Surrogate-model predictions

{"formula": "Cmc21 WP2(010) on P63/mmc TiSe(10-10)", "xc": "ML-estimated r²SCAN+rVV10", "ideal work of separation [J m-2]": 0.9}
{"formula": "I4/mcm Mo2B(211) on Pm-3m KMgF3(100)", "xc": "ML-estimated r²SCAN+rVV10", "remark": "this method failed a lab check: work of separation", "ideal work of separation [J m-2]": 0.7}
{"formula": "Im-3m W(110) on P4/nmm WO3(001)", "xc": "ML-estimated r²SCAN+rVV10", "remark": "this method failed a lab check: work of separation", "ideal work of separation [J m-2]": 1.5}
{"formula": "Na2HgO2 (110) with a bcc W (110) overlayer", "xc": "ML-estimated r²SCAN+rVV10", "remark": "this method failed a lab check: work of separation", "ideal work of separation [J m-2]": 2.8}
{"formula": "PtSi (100) with a FeAl3Si2 (001) overlayer", "xc": "ML-estimated r²SCAN+rVV10", "ideal work of separation [J m-2]": 3.3}
{"formula": "Pm-3m LaZn(110) on Immm Na2PtO2(010)", "xc": "ML-estimated r²SCAN+rVV10", "remark": "this method failed a lab check: work of separation", "ideal work of separation [J m-2]": 1.4}
{"formula": "PbTe (100) with a Ti2N (111) overlayer", "xc": "ML-estimated r²SCAN+rVV10", "remark": "this method failed a lab check: work of separation", "ideal work of separation [J m-2]": 2}
{"formula": "P-31m Ta2N(0001) on P6/mmm CoSn(20-21)", "xc": "ML-estimated r²SCAN+rVV10", "ideal work of separation [J m-2]": 4.2}
{"formula": "Ru(0001) on ZrN(110) (rock salt structure)", "xc": "ML-estimated r²SCAN+rVV10", "remark": "this method has passed no lab check, and failed one on pairs that react", "ideal work of separation [J m-2]": 3.9}
{"formula": "NbAu2 (10-11) with a Ta2B (211) overlayer", "xc": "ML-estimated r²SCAN+rVV10", "ideal work of separation [J m-2]": 4.2}
{"formula": "Ti8Se3 (001) with an Ir3Si4 (100) overlayer", "xc": "ML-estimated r²SCAN+rVV10", "ideal work of separation [J m-2]": 3.2}
{"formula": "Bi2Ir2O7 (100) with a Nb5Te4 (110) overlayer", "xc": "ML-estimated r²SCAN+rVV10", "ideal work of separation [J m-2]": 1.3}